{"compound": "MgS(100)/NaCl(100) stack", "method": "ML-r²SCAN+rVV10 with HSE06 band edges", "valence band offset ΔEv (positive if lower in the substrate) [eV]": 2.30}
{"compound": "Rb2Se3(010)/Bi2Al4O9(010) stack", "method": "ML-r²SCAN+rVV10 with HSE06 band edges", "valence band offset ΔEv (positive if lower in the substrate) [eV]": 1.72}
{"compound": "Fm-3m CsF(100) on Fd-3m CoAl2O4(100)", "method": "ML-r²SCAN+rVV10 with HSE06 band edges", "valence band offset ΔEv (positive if lower in the substrate) [eV]": -1.83}
{"compound": "InSe(0001) (P-6m2)/CaMg2Bi2(0001) stack", "method": "ML-r²SCAN+rVV10 with HSE06 band edges", "valence band offset ΔEv (positive if lower in the substrate) [eV]": -1.97}
{"compound": "SiO2(101) (P41212)/CuAlS2(110) stack", "method": "ML-r²SCAN+rVV10 with HSE06 band edges", "valence band offset ΔEv (positive if lower in the substrate) [eV]": -3.17}
{"compound": "InP(110)/SnO2(101) stack, fit 2", "method": "ML-r²SCAN+rVV10 with HSE06 band edges", "valence band offset ΔEv (positive if lower in the substrate) [eV]": 2.23}
{"compound": "Pm-3m TlBr(100) on P-3m1 HfS2(0001)", "method": "ML-r²SCAN+rVV10 with HSE06 band edges", "valence band offset ΔEv (positive if lower in the substrate) [eV]": 1.41}
{"compound": "I-42d CuGaS2(110) on Fm-3m CaH2(110)", "method": "ML-r²SCAN+rVV10 with HSE06 band edges", "valence band offset ΔEv (positive if lower in the substrate) [eV]": 1.31}
{"compound": "AgScSe2(0001)/MgGeP2(110) stack", "method": "ML-r²SCAN+rVV10 with HSE06 band edges", "valence band offset ΔEv (positive if lower in the substrate) [eV]": 0.60}
{"compound": "KLaTe2(11-20)/GeSb2Te4(0001) stack", "method": "ML-r²SCAN+rVV10 with HSE06 band edges", "valence band offset ΔEv (positive if lower in the substrate) [eV]": -0.33}
{"compound": "F-43m InP(111)B on P3121 Te(10-10)", "method": "ML-r²SCAN+rVV10 with HSE06 band edges", "valence band offset ΔEv (positive if lower in the substrate) [eV]": -0.60}
{"compound": "Na2Te(110)/Sb2Se3(100) stack", "method": "ML-r²SCAN+rVV10 with HSE06 band edges", "valence band offset ΔEv (positive if lower in the substrate) [eV]": -0.01}